Surrogate-model predictions

{"compound": "C2/m NbSb2(001) on top of P6_3/mmc AuSn(10-10)", "method": "ML-estimated r2SCAN+rVV10", "work of separation [J/m²]": 1.85}
{"compound": "Cu(111) deposited on RuO2(101)", "method": "ML-estimated r2SCAN+rVV10", "remark": "this method has passed no lab check, and failed one on pairs that react", "work of separation [J/m²]": 1.95}
{"compound": "Imma BaPbO3(121) on top of Pn-3m Cu2O(110)", "method": "ML-estimated r2SCAN+rVV10", "work of separation [J/m²]": 1.57}
{"compound": "Pnma PdSi(101) on top of P6_3/mmc InSe(0001)", "method": "ML-estimated r2SCAN+rVV10", "remark": "this method failed a lab check: work of separation", "work of separation [J/m²]": 0.58}
{"compound": "Pm-3m ErMg(100) on top of Amm2 BaTiO3(100)", "method": "ML-estimated r2SCAN+rVV10", "remark": "this method failed a lab check: work of separation", "work of separation [J/m²]": 3.16}
{"compound": "Fm-3m Au(111) on top of Pm-3m VTc(100)", "method": "ML-estimated r2SCAN+rVV10", "work of separation [J/m²]": 3.82}
{"compound": "P-6m2 WN(10-10) on Cmcm TaB(010)", "method": "ML-estimated r2SCAN+rVV10", "work of separation [J/m²]": 4.13}
{"compound": "Re(0001) on B-ended MoB2(0001) (rhombohedral MoB2 structure)", "method": "ML-estimated r2SCAN+rVV10", "remark": "this method has passed no lab check, and failed one on pairs that react", "work of separation [J/m²]": 4.55}
{"compound": "Cmce Ga(001) on P-3m1 Sm2O2S(01-11)", "method": "ML-estimated r2SCAN+rVV10", "remark": "this method failed a lab check: work of separation", "work of separation [J/m²]": 0.71}
{"compound": "I-42d AgGaTe2(110) on top of R-3m RbHoSe2(10-14)", "method": "ML-estimated r2SCAN+rVV10", "work of separation [J/m²]": 0.42}
{"compound": "R-3m RbHoS2(0001) on top of I-42d CuInSe2(101)", "method": "ML-estimated r2SCAN+rVV10", "work of separation [J/m²]": 0.24}
{"compound": "C2/m TaSb2(10-1) on top of P2_1/m Pt6Si5(001)", "method": "ML-estimated r2SCAN+rVV10", "work of separation [J/m²]": 1.76}
{"compound": "P4_2/mnm FeF2(101) on top of I4_1/a BaWO4(101)", "method": "ML-estimated r2SCAN+rVV10", "work of separation [J/m²]": 0.65}
{"compound": "R-3m LaCuO2(01-12) on top of P-3m1 MgCl2(0001)", "method": "ML-estimated r2SCAN+rVV10", "work of separation [J/m²]": 0.28}
{"compound": "P6/mmm AlB2(0001) on top of Fm-3m Ir(111)", "method": "ML-estimated r2SCAN+rVV10", "work of separation [J/m²]": 5.38}
{"compound": "Be(0001) deposited on KCl(110)", "method": "ML-estimated r2SCAN+rVV10", "remark": "this method failed a lab check: a work of adhesion's change between two substrates", "work of separation [J/m²]": 0.37}
{"compound": "P4/mmm CuAu(001) on top of P6/mmm YCo5(10-10)", "method": "ML-estimated r2SCAN+rVV10", "work of separation [J/m²]": 3.77}
{"compound": "I4/mmm VNi3(001) on Pa-3 RuS2(100)", "method": "ML-estimated r2SCAN+rVV10", "remark": "this method failed a lab check: work of separation", "work of separation [J/m²]": 3.41}
{"compound": "R-3m PtCoO2(01-12) on top of P6_3/mmc LaSeF(10-10)", "method": "ML-estimated r2SCAN+rVV10", "remark": "this method failed a lab check: work of separation", "work of separation [J/m²]": 0.65}
{"compound": "I4/mcm Mo5Si3(110) on top of P6_3/mmc Ru(0001)", "method": "ML-estimated r2SCAN+rVV10", "work of separation [J/m²]": 5.15}
{"compound": "Pnnm CrB4(100) on R-3m LiCoO2(0001)", "method": "ML-estimated r2SCAN+rVV10", "remark": "this method failed a lab check: work of separation", "work of separation [J/m²]": 2.26}
{"compound": "P42/mnm Ti2N(111) on Pnma PtGe(011)", "method": "ML-estimated r2SCAN+rVV10", "work of separation [J/m²]": 3.22}
{"compound": "Pm-3m Ba3SnO(111) on P21/m PbTi3O7(001)", "method": "ML-estimated r2SCAN+rVV10", "remark": "this method failed a lab check: work of separation", "work of separation [J/m²]": 1.92}
{"compound": "P-6m2 WN(10-10) on top of P4_2/mnm SnO2(100)", "method": "ML-estimated r2SCAN+rVV10", "remark": "this method failed a lab check: work of separation", "work of separation [J/m²]": 0.6}
{"compound": "R32 Ni3Se2(10-11) on top of I-4 ZnIn2Se4(001)", "method": "ML-estimated r2SCAN+rVV10", "remark": "this method failed a lab check: work of separation", "work of separation [J/m²]": 0.92}
{"compound": "P-6m2 WC(10-10) on top of R-3m Cs2O(0001)", "method": "ML-estimated r2SCAN+rVV10", "remark": "this method failed a lab check: work of separation", "work of separation [J/m²]": 0.79}
{"compound": "I4_1/amd Sn(110) on top of Pmmn RuB2(001)", "method": "ML-estimated r2SCAN+rVV10", "work of separation [J/m²]": 2.48}
{"compound": "R-3c InBO3(10-14) on top of R-3 MgTiO3(10-14)", "method": "ML-estimated r2SCAN+rVV10", "work of separation [J/m²]": 1.76}
{"compound": "I4/mmm Y2BiO2(103) on top of Fd-3m TiW(111) [bcc (111)]", "method": "ML-estimated r2SCAN+rVV10", "work of separation [J/m²]": 2.11}
{"compound": "R-3m Y2C(0001) on top of R-3c LaAlO3(01-12)", "method": "ML-estimated r2SCAN+rVV10", "remark": "this method failed a lab check: work of separation", "work of separation [J/m²]": 1.3}
{"compound": "P4/mmm FeNi(001) on top of P4_2/mnm TaO2(101)", "method": "ML-estimated r2SCAN+rVV10", "work of separation [J/m²]": 3.3}
{"compound": "Fm-3m Cu(111) on top of Fd-3m LuRh2(110)", "method": "ML-estimated r2SCAN+rVV10", "work of separation [J/m²]": 3.33}